Surrogate-model predictions

Q: What does surrogate r2SCAN give for Wᵢ diffusion in 3C-SiC (space group F4̄3m, #216) (2+ charge state)?
A: The migration barrier is 2.06 eV.

Q: What does surrogate HSE06 give for the Be-C pair (Beᵢ–Cᵢ) in Ge (remark: shallow levels aren't counted)?
A: The transition level above valence band (+1/0) is 0.23 eV.

Q: What does ML-predicted HSE06 give for a pair made of In replacing Ga and vanadium in an interstitial position in GaAs?
A: The binding energy (positive if they attract) (between neutral defects) is 0.09 eV.

Q: What does ML-HSE06 give for Nb on Mg's site next to interstitial Fe in MgO (space group Fm-3m)?
A: The binding energy (positive if they attract) (Nb_Mg(+2) + Fe_i(+2) → Nb_Mg–Fe_i(+4)) is -1.4 eV.

Task: estimate the ML-HSE06 result for the Se-N pair (Se(O)–Nᵢ) in alpha-Al₂O₃ (space group R3̄c, #167) (remark: shallow levels aren't counted).
Answer: transition level above valence band (0/-1) 3.81 eV

Task: estimate the surrogate HSE06 result for the C-Cl pair (C(La)–Clᵢ) in hexagonal La₂O₃ (space group P3̄m1, #164).
Answer: binding energy (positive if they attract) (C_La(+3) + Cl_i(+1) → C_La–Cl_i(+4)) 0.93 eV

Q: What does surrogate HSE06 give for the Ca-Ga pair (CaIn–GaIn) in bixbyite In₂O₃?
A: The binding energy (positive if they attract) (Ca_In(-1) + Ga_In(0) → Ca_In–Ga_In(-1)) is 0.07 eV.

Task: estimate the ML-HSE06 result for Fe on Hf's site next to S on O's site in monoclinic HfO2 (space group P21/c) (remark: shallow levels aren't counted).
Answer: transition level above valence band (+3/+2) 1.7 eV

Q: What does ML-estimated HSE06 give for interstitial Fe next to interstitial N in monoclinic ZrO2 (space group P21/c)?
A: The binding energy (positive if they attract) (Fe_i(+2) + N_i(+1) → Fe_i–N_i(+3)) is 0.33 eV.

Q: What does ML-predicted HSE06 give for C on Ga's site next to interstitial Li in wurtzite GaN (space group P63mc)?
A: The binding energy (positive if they attract) (C_Ga(+1) + Li_i(+1) + 2 e⁻ → C_Ga–Li_i(0)) is 0.95 eV.

Q: What does ML-predicted HSE06 give for the C-Re pair (CO–ReCe) in ceria (CeO₂)?
A: The binding energy (positive if they attract) (C_O(-1) + Re_Ce(+2) → C_O–Re_Ce(+1)) is 2.51 eV.

Q: What does surrogate HSE06 give for La on Ga's site next to Se on P's site in zinc-blende GaP (space group F-43m)?
A: The binding energy (positive if they attract) (between neutral defects) is 0.13 eV.

Q: What does ML-estimated r2SCAN give for the C–vacancy pair moving on the O sublattice in zircon-type ZrSiO₄ (space group I4₁/amd, #141) (neutral charge state)?
A: The migration barrier is 2.58 eV.

Q: What does surrogate HSE06 give for C on O's site next to interstitial O in beta-Ga2O3 (space group C2/m)?
A: The binding energy (positive if they attract) (C_O(+4) + O_i(0) → C_O–O_i(+4)) is 2.53 eV.

Q: What does ML-HSE06 give for the Mg-vacancy pair (MgZn–VSe) in ZnSe?
A: The binding energy (positive if they attract) (Mg_Zn(0) + v_Se(0) → Mg_Zn–v_Se(0)) is 0.27 eV.

Q: What does estimated HSE06 give for the As-Mo pair (AsGa–MoGa) in GaSb (remark: shallow levels aren't counted)?
A: The transition level above valence band (0/-1) is 0.69 eV.

Task: estimate the ML-HSE06 result for the Ag-vacancy pair (AgZn–VO) in ZnO.
Answer: binding energy (positive if they attract) (Ag_Zn(-1) + v_O(+2) → Ag_Zn–v_O(+1)) 1.71 eV

Task: estimate the ML-HSE06 result for the vacancy-Cu pair (Vac(O)–Cuᵢ) in α-quartz SiO₂.
Answer: binding energy (positive if they attract) (v_O(0) + Cu_i(0) → v_O–Cu_i(0)) 1.78 eV

Q: What does ML-predicted HSE06 give for the S-Sc pair (SO–ScBe) in wurtzite BeO (remark: shallow levels aren't counted)?
A: The transition level above valence band (+1/-1) is 7.46 eV.

Task: estimate the ML-predicted HSE06 result for the N-Ni pair (Nᵢ–Niᵢ) in rutile TiO₂ (remark: shallow levels aren't counted).
Answer: transition level above valence band (+5/+4) 0.73 eV

Q: What does ML-HSE06 give for the P-Sb pair (PGe–SbGe) in argutite (GeO₂)?
A: The binding energy (positive if they attract) (P_Ge(+1) + Sb_Ge(+1) → P_Ge–Sb_Ge(+2)) is -0.25 eV.

Q: What does ML-estimated HSE06 give for the As-Cu pair (As(C)–Cuᵢ) in cubic diamond (C)?
A: The binding energy (positive if they attract) (As_C(+1) + Cu_i(-1) → As_C–Cu_i(0)) is 2.1 eV.

Task: estimate the ML-estimated HSE06 result for the I-Sb pair (ISi–SbGe) in zinc-blende Si₀.₅Ge₀.₅ (modeled as an ordered alloy).
Answer: binding energy (positive if they attract) (between neutral defects) 0.72 eV

Q: What does ML-HSE06 give for the As-Na pair (As(N)–Naᵢ) in sinoite (Si₂N₂O) (remark: shallow levels aren't counted)?
A: The transition level above valence band (+2/+1) is 0.51 eV.

Task: estimate the ML-HSE06 result for the Na-K pair (Na(Si)–Kᵢ) in hafnon (HfSiO₄).
Answer: binding energy (positive if they attract) (Na_Si(0) + K_i(+1) → Na_Si–K_i(+1)) 1.05 eV

Q: What does ML-HSE06 give for Ag on Si's site next to interstitial Li in diamond cubic Si (space group Fd-3m)?
A: The binding energy (positive if they attract) (Ag_Si(0) + Li_i(+1) → Ag_Si–Li_i(+1)) is 0.42 eV.

Task: estimate the estimated HSE06 result for a pair made of C in an interstitial position and vanadium in an interstitial position in InP.
Answer: binding energy (positive if they attract) (C_i(-1) + vanadium_i(0) → C_i–vanadium_i(-1)) 1.63 eV

Task: estimate the ML-predicted HSE06 result for the Ga-Ge pair (GaCu–GeCu) in cuprite (Cu₂O).
Answer: binding energy (positive if they attract) (Fermi level at the valence band's top) -1.15 eV

Task: estimate the surrogate HSE06 result for the Cl-Sn pair (ClN–SnAl) in AlN.
Answer: binding energy (positive if they attract) (Fermi level at the valence band's top) -1.44 eV

Task: estimate the ML-estimated HSE06 result for Moᵢ diffusion in zinc-blende ZnS (space group F4̄3m, #216) (1+ charge state).
Answer: migration barrier 0.94 eV

Q: What does ML-predicted r2SCAN give for Ca migration by the vacancy mechanism in NiSi (space group Pnma) (orthorhombic, on Si's site, paired with a vacancy of Si)?
A: The migration barrier is 2.06 eV.

Q: What does surrogate HSE06 give for In on Si's site next to a vacancy of Si in beta-Si3N4 (space group P63/m)?
A: The binding energy (positive if they attract) (In_Si(-1) + v_Si(-3) → In_Si–v_Si(-4)) is -0.92 eV.